ML-r²SCAN+rVV10 with HSE06 band edges predicts that ZrN(100) (Fm-3m) on a ZrSe2(0001) (P-3m1) substrate (remark: this method failed a lab check) has an n-type SBH of 0.17 eV.
ML-r²SCAN+rVV10 with HSE06 band edges gives Pd2Si(11-21) (P-62m) on a C(100) (Fd-3m) substrate, coincidence cell 3 (remark: this method failed a lab check) an n-type SBH of 4.49 eV.
ML-r²SCAN+rVV10 with HSE06 band edges gives Ca(100) (Fm-3m) on a SiO2(001) (P41212) substrate (remark: this method failed a lab check) an n-type SBH of 1.60 eV.
ML-r²SCAN+rVV10 with HSE06 band edges gives V(111) (Im-3m) on a BAs(110) (F-43m) substrate (remark: this method failed a lab check) an n-type SBH of 1.14 eV.
ML-r²SCAN+rVV10 with HSE06 band edges predicts that Cr(110) (Im-3m) on a ZnS(110) (F-43m) substrate (remark: this method failed a lab check) has an n-type SBH of 0.65 eV.
ML-r²SCAN+rVV10 with HSE06 band edges predicts that Nb(110) (Im-3m) on a Fe2O3(0001) (R-3c) substrate (remark: this method failed a lab check) has an n-type SBH of 0.91 eV.
ML-r²SCAN+rVV10 with HSE06 band edges gives TiSi(210) (Pnma) on a B(01-12) (R-3m) substrate (remark: this method failed a lab check) an n-type SBH of 1.22 eV.
ML-r²SCAN+rVV10 with HSE06 band edges gives YbHg(110) (Pm-3m) on a LiTa3O8(110) (C2/c) substrate (remark: this method failed a lab check) an n-type SBH of 0.29 eV.
ML-r²SCAN+rVV10 with HSE06 band edges gives TiAlN2(001) (P4/mmm) [rock salt (100)] on a CdS(10-10) (P63mc) substrate (remark: this method failed a lab check) an n-type SBH of -0.01 eV.
ML-r²SCAN+rVV10 with HSE06 band edges gives P-6m2 WC(11-20) on R-3m KPrO2(0001) (remark: this method failed a lab check; 4f levels left out) an n-type SBH of 4.30 eV.
ML-r²SCAN+rVV10 with HSE06 band edges predicts that Ti2AlC(0001) (P63/mmc) on a NaI(100) (Fm-3m) substrate, coincidence cell 2 (remark: this method failed a lab check) has an n-type SBH of 0.36 eV.
ML-r²SCAN+rVV10 with HSE06 band edges gives I41md NbAs(001) on Pnma Sr3GeO(100) (remark: this method failed a lab check) an n-type SBH of 0.58 eV.